A fitted model's guesses for possibly hypothetical materials.

ML-r²SCAN+rVV10 gives CaBrCl in Pnma a vibrational Helmholtz energy A_vib at 100 K of 20.2 meV/atom.

ML-r²SCAN+U predicts that Hf2AlV2As2O12 in Pnma has a linear pressure coefficient of E_g of -9 meV/GPa.

ML-r²SCAN+rVV10 predicts that InS(100) on TiS3(10-1) has an interfacial dipole energy of 0.42 eV.

ML-r²SCAN gives Nb4Ta3Mn in Pmmm an interband ε_2 at 0.75 eV of 48.5.